Crystal, Space group, System, Method, Remark, Result
Ti16O31, Amm2, "O and Ti on each other's sites, charge: 0", ML-r2SCAN, -, formation energy of a close antisite pair 6.42 eV
Sr3WO6, "Fm-3m, #225", -, ML-r2SCAN, -, formation energy per atom -2.90 eV atom⁻¹
"amorphous Si-W-O-N (cation ratio Si:W = 77:23, N/(N+O) = 0.18)", -, -, ML-r²SCAN with HSE06's shift, a learned potential made the glass; this method failed a lab check, predicted Tauc gap energy ET 3.98 eV
β-AlGaO3/β-Al1.5In0.25Ga0.25O3 on β-In0.25Ga1.75O3(−201), -, -, an ML model of a dielectric-dependent hybrid + spin-orbit coupling, this method failed a lab check, Ev(β-AlGaO3) - Ev(β-Al1.5In0.25Ga0.25O3) 0.07 eV
GdFeO3, "R-3, #148", (0001) facet, ML-r²SCAN+U, -, surface energy 1.07 J/m²
Sb(0001) coating on Sr-ended SrZrO3(010) (orthorhombic perovskite type), -, -, ML-r²SCAN+rVV10, this method failed a lab check, work of separation 0.35 J/m²
Hf5Sn4, "Pnma, #62", (121) facet, ML-PBEsol, -, electron work function 4.24 eV
Ge/ZnS0.375Se0.25Te0.375 on InP(110), -, -, ML-HSE06 + spin-orbit coupling, this method failed a lab check, Ec(ZnS0.375Se0.25Te0.375) - Ec(Ge) 0.55 eV